| compound | space group | functional | plasma energy ħω_p [eV] |
|---|---|---|---|
| Ni2Cr2Y4Ac2B2N9 | Cm | ML-r2SCAN | 1.53 |